Learned estimates of DFT results for materials that may not exist (not first-principles results).

At the ML-r²SCAN level, YCo3Si2IrPd2 (I4/mmm) shows a Drude plasma frequency of 2.95 eV.

At the ML-r2SCAN+rVV10 level, LiGeTiN3 (Cc) shows a predicted band gap E_g of 2.77 eV.

At the ML-r2SCAN+U level, Li4Mn2Si3O10 (C2/c) shows a formation energy per atom of -2.70 eV/atom.

At the ML-r²SCAN level, a (10-11)-oriented surface of Y2ZnO6 (yttrium zinc oxide) (R-3) shows an ionisation energy of 5.36 eV.

At the ML-r²SCAN level, InPaO4 (P2/c) (remark: without LO-TO splitting) shows a highest Γ-point phonon frequency of 707 cm⁻¹.

At the ML model of a dielectric-dependent hybrid + SOC level, β-Al0.25In0.5Ga1.25O3/β-AlGaO3 grown on β-Al1.25Ga0.75O3(−201) (remark: this method failed a lab check) shows a valence band step from the second layer to the first layer of 0.65 eV.

At the ML-r²SCAN level, Sr2Y3In5Ga2Pt9 (P31m) shows a compression modulus of 93 GPa.

According to ML-r²SCAN, PdTe on ZnO(0001) has a specific interface energy γ_i of 1.12 J/m2.

According to ML-r2SCAN, quasi-harmonic to first order, Ca3BeSe4 (calcium beryllium selenide) (I-42m) has a direction-averaged linear expansion coefficient α_L(300 K) computed with the r2SCAN functional of 7.7 ppm/°C.

According to ML-HSE06, a (001)-oriented surface of Ba2BiNbO6 (barium bismuth niobium oxide) (C2/m) (from the bulk band edges) has an ionisation energy of 3.49 eV.

At the ML-r2SCAN+rVV10 level, Cs3Ca2ICl6 (C2) shows a formation energy per atom of -2.50 eV/atom.

At the ML-PBEsol level, LiInGaGeSb (R3m) shows a ρ(300 K) of 53 μΩ-cm.